Machine-learning estimates, not calculations

P63/mmc Dy(10-11) on Cmcm SrSn(010) by surrogate r²SCAN+rVV10 -> separation work 1.11 J m-2
Pnma IrGe (001) grown on Pnnm FeAs₂ (010) by surrogate r²SCAN+rVV10 (remark: this method failed a lab check: work of separation) -> separation work 1.92 J m-2
P4₂/mnm RuO₂ (101) grown on Fm3̄m Ni (111) by surrogate r²SCAN+rVV10 -> separation work 2.57 J m-2